Ca2YHfSb4 (P2/m); ML-r2SCAN+rVV10; shear modulus G: 27.4 GPa
Mg8IrSn2 (Immm); ML-r2SCAN meta-GGA; shear modulus G: 24.8 GPa